At the ML-r²SCAN+D3 level, amorphous Sb9Se3S88 (remark: a learned potential made the glass) shows a formation energy of 0.02 eV per atom.
At the ML-r2SCAN level, a-Si<sub>0.82</sub>Sc<sub>0.18</sub>O<sub>x</sub>N<sub>y</sub> (N/(N+O) = 0.11) (remark: a learned potential made the glass) shows a formation energy of -2.79 eV per atom.
According to ML-r2SCAN, a-Y<sub>0.48</sub>Si<sub>0.42</sub>Sc<sub>0.1</sub>O<sub>1.71</sub> (remark: a learned potential made the glass) has a formation energy of -3.44 eV per atom.
According to ML-r2SCAN, amorphous Ta62Si38 oxide (remark: a learned potential made the glass) has a formation energy of -2.92 eV per atom.
At the ML-r2SCAN level, a-Si<sub>0.9</sub>Sr<sub>0.1</sub>O<sub>x</sub>N<sub>y</sub> (N/(N+O) = 0.13) (remark: a learned potential made the glass) shows a formation energy of -2.66 eV per atom.
At the ML-r²SCAN+D3 level, a-As<sub>6</sub>Ga<sub>25</sub>Ge<sub>25</sub>S<sub>44</sub> (remark: a learned potential made the glass) shows a formation energy of -0.36 eV per atom.
At the ML-r2SCAN level, a-La<sub>0.46</sub>Sc<sub>0.4</sub>Si<sub>0.14</sub>O<sub>1.57</sub> (remark: a learned potential made the glass) shows a formation energy of -3.47 eV per atom.
According to ML-r²SCAN+D3, amorphous As36Si27Te31Se6 (remark: a learned potential made the glass) has a formation energy of 0.03 eV per atom.
At the ML-r²SCAN+D3 level, a-Ga<sub>8</sub>Sb<sub>31</sub>Se<sub>49</sub>Si<sub>12</sub> (remark: a learned potential made the glass) shows a formation energy of -0.24 eV per atom.
According to ML-r2SCAN, amorphous As75Al25 oxide (remark: a learned potential made the glass) has a formation energy of -2.16 eV per atom.
According to ML-r2SCAN, a-Si<sub>0.59</sub>Sc<sub>0.36</sub>Y<sub>0.05</sub>O<sub>x</sub>N<sub>y</sub> (N/(N+O) = 0.06) (remark: a learned potential made the glass) has a formation energy of -3.09 eV per atom.
According to ML-r²SCAN+D3, a-Si<sub>56</sub>Te<sub>44</sub> (remark: a learned potential made the glass) has a formation energy of 0.01 eV per atom.
At the ML-r2SCAN level, a-Al<sub>0.49</sub>Y<sub>0.22</sub>Si<sub>0.19</sub>Ta<sub>0.1</sub>O<sub>1.695</sub> (remark: a learned potential made the glass) shows a formation energy of -3.23 eV per atom.
At the ML-r2SCAN level, a-Si<sub>0.39</sub>Ta<sub>0.28</sub>Al<sub>0.2</sub>Ti<sub>0.13</sub>O<sub>2.04</sub> (remark: a learned potential made the glass) shows a formation energy of -2.97 eV per atom.
At the ML-r2SCAN level, amorphous Si71Al29 oxynitride with 35% N (remark: a learned potential made the glass) shows a formation energy of -2.22 eV per atom.
At the ML-r2SCAN level, a-Y<sub>0.64</sub>Sr<sub>0.18</sub>Sc<sub>0.18</sub>O<sub>1.41</sub> (remark: a learned potential made the glass) shows a formation energy of -3.39 eV per atom.
At the ML-r2SCAN level, a-Si<sub>0.52</sub>Al<sub>0.48</sub>O<sub>x</sub>N<sub>y</sub> (N/(N+O) = 0.33) (remark: a learned potential made the glass) shows a formation energy of -2.32 eV per atom.
According to ML-r²SCAN+D3, amorphous Ge23Sb23S54 (remark: a learned potential made the glass) has a formation energy of -0.18 eV per atom.
At the ML-r2SCAN level, amorphous La46Si40Y14 oxide (remark: a learned potential made the glass) shows a formation energy of -3.46 eV per atom.
At the ML-r²SCAN+D3 level, amorphous As31Sb18Ga5S46 (remark: a learned potential made the glass) shows a formation energy of -0.13 eV per atom.
According to ML-r²SCAN+D3, a-Ge<sub>56</sub>S<sub>36</sub>Sb<sub>8</sub> (remark: a learned potential made the glass) has a formation energy of -0.07 eV per atom.
According to ML-r2SCAN, a-Al<sub>0.65</sub>Si<sub>0.24</sub>La<sub>0.11</sub>O<sub>1.62</sub> (remark: a learned potential made the glass) has a formation energy of -3.16 eV per atom.
At the ML-r2SCAN level, amorphous Y73Mg18Ag9 oxide (remark: a learned potential made the glass) shows a formation energy of -3.18 eV per atom.
At the ML-r2SCAN level, a-Bi<sub>0.45</sub>Al<sub>0.31</sub>Ta<sub>0.24</sub>O<sub>x</sub>N<sub>y</sub> (N/(N+O) = 0.29) (remark: a learned potential made the glass) shows a formation energy of -1.85 eV per atom.
At the ML-r2SCAN level, amorphous Sc50Si50 oxide (remark: a learned potential made the glass) shows a formation energy of -3.26 eV per atom.
According to ML-r2SCAN, a-Si<sub>0.93</sub>Al<sub>0.07</sub>O<sub>x</sub>N<sub>y</sub> (N/(N+O) = 0.19) (remark: a learned potential made the glass) has a formation energy of -2.49 eV per atom.
According to ML-r2SCAN, amorphous Sr45As35Mg20 oxide (remark: a learned potential made the glass) has a formation energy of -2.72 eV per atom.
At the ML-r²SCAN+D3 level, amorphous Ge19Ga6Se75 (remark: a learned potential made the glass) shows a formation energy of -0.16 eV per atom.
According to ML-r²SCAN+D3, amorphous As14Ge18S68 (remark: a learned potential made the glass) has a formation energy of -0.17 eV per atom.
At the ML-r2SCAN level, a-GaO<sub>x</sub>N<sub>y</sub> (N/(N+O) = 0.05) (remark: a learned potential made the glass) shows a formation energy of -2.16 eV per atom.
At the ML-r2SCAN level, amorphous Al56Si35La9 oxide (remark: a learned potential made the glass) shows a formation energy of -3.11 eV per atom.
According to ML-r²SCAN+D3, a-As<sub>25</sub>Ga<sub>8</sub>Se<sub>67</sub> (remark: a learned potential made the glass) has a formation energy of -0.11 eV per atom.